Estimates, from a fitted model

For each compound: ML-estimated a lattice parameter [Å]; ML-estimated temperature of fusion [kelvin]; ML-estimated heat of formation [eV/atom]; ML-estimated characteristic Debye temperature [K]; ML-estimated bulk modulus [gigapascals]
SrBiPd [F-43m] 6.17 1300 -0.82 183 58
Nd2Sr2Zr2Cu2O11 [P4/mmm] 4.01 2000 -3.05 434 131
TmCr6Sn6 [P6/mmm] 5.62 1300 -0.11 340 87
Gd6FeS12 [R-3] 10.3 1700 -2.00 274 75
CaOs4Si4 [I41/acd] 8.4 2100 -0.47 354 213
Cs3SeH [Pm-3m] 5.45 780 -0.88 123 12.6
CeAl8GeAu4 [P4/mmm] 4.82 1300 -0.49 289 109
YbP2Ru4 [P42/mnm] 7.9 1900 -0.73 336 202
MoAl4Ir2 [P4/ncc] 5.99 1900 -0.71 415 192
NdSi2Rh3 [P6/mmm] 5.85 2100 -1.05 443 177
Ru0.91Co0.09Ge [P213] 5.85 1600 -0.30 390 186
AlH9C3 [P42/n] 10.6 310 -0.13 334 9.4
Ti2Ni21B6 [Fm-3m] 11.2 1600 -0.33 471 226
CeHCl [R-3m] 3.94 1300 -1.66 261 43.0
LaB3Os [I4mm] 5.02 2300 -0.55 465 193
Sr3B12Rh4 [P63/mmc] 5.37 2000 -0.51 571 174